Estimated by a model fitted to DFT

formula & space group & system & method & remark & result \\
\hline
zinc-blende SiGe & - & nearest-neighbor pair of a H interstitial and Pt at a Ge site, an ordered alloy & estimated HSE06 & - & charge-conserving binding energy for Pt_Ge(0) + H_i(+1) → Pt_Ge–H_i(+1) 0.77 eV \\
wurtzite ZnO & - & Cd_Zn-Mo_Zn complex & ML-predicted HSE06 & - & binding energy (positive if they attract) (Cd_Zn(0) + Mo_Zn(+3) → Cd_Zn–Mo_Zn(+3)) 0.06 eV \\
hafnon, HfSiO4 & - & As substituting for O directly beside the V_Si defect & ML-HSE06 & - & Fermi-level-dependent binding energy at mid-gap 3.77 eV \\
wurtzite GaN & - & S on N's site next to interstitial Co & estimated HSE06 & - & binding energy of the 0 complex -0.55 eV \\
wurtzite AlN & - & Sb_Al-O_i pair & surrogate HSE06 & shallow levels aren't counted & 0/-2 charge-state transition energy above the VBM 4.57 eV \\
polar orthorhombic HfO2 & - & interstitial H directly beside W at a site normally held by Hf & ML-predicted HSE06 & - & binding energy (Fermi level at mid-gap) 0.01 eV \\
β-Ga2O3 & - & Si replacing a Ga atom beside Mo on the Ga site & ML-HSE06 & - & fixed-charge binding energy for Mo_Ga(+3) + Si_Ga(+1) → Mo_Ga–Si_Ga(+4) -0.87 eV \\
diamond cubic Si & Fd-3m & S replacing a Si atom paired with a Na_i interstitial & ML-predicted HSE06 & shallow levels aren't counted & thermodynamic +2/+1 level above the valence band 0.09 eV \\
2H-MoS2 & P63/mmc & complex of Hf at a Mo site and W at a Mo site & ML-HSE06 & shallow levels aren't counted & transition level above valence band (-1/-2) 0.61 eV \\
β-Si3N4 & - & Hf_Si-Sn_Si complex & surrogate HSE06 & shallow levels aren't counted & 0/-2 thermodynamic level (from VBM) 3.99 eV \\
AlAs & F-43m & Si_int in charge state -2, zinc-blende & ML-predicted r2SCAN & - & diffusion barrier 1.03 eV \\
Hf0.5Zr0.5O2 in hafnia's polar orthorhombic form, with Hf and Zr in alternate (001) planes & - & Ge occupying one Hf site and the W-on-Hf substitution on neighbouring sites & ML-predicted HSE06 & shallow levels aren't counted & transition level above valence band (-3/-5) 5.21 eV \\
α-Al2O3 & - & Y in place of one Al atom beside Te in place of one O atom & ML-HSE06 & - & binding energy associated with Te_O(+1) + Y_Al(0) → Te_O–Y_Al(+1) 0.65 eV \\
zinc-blende GaP & - & interstitial Ru atom with charge +2 & ML-predicted r2SCAN & - & kinetic barrier to long-range diffusion 1.29 eV \\
4H-SiC & - & nearest-neighbor pair of an extra, interstitial Li atom and Mg on the Si site & surrogate HSE06 & - & complex binding energy for total charge +1 0.75 eV \\
zinc-blende GaSb & - & interstitial W carrying total charge +2 & surrogate HSE06 & - & energy barrier for diffusion (excluding formation) 1.3 eV \\